A fitted model's guesses for materials that may not exist (not first-principles results)

We ran ML-r2SCAN on Zr2Ga3Cu5Se5O5 in C2 (at 300 K) and found that its heat capacity weighted anharmonic linewidth percent of frequency is 5.8. When Nd2VNi4O9 in Cmce (at 300 K) is calculated with ML-r2SCAN, the heat capacity weighted anharmonic linewidth percent of frequency is 2.6.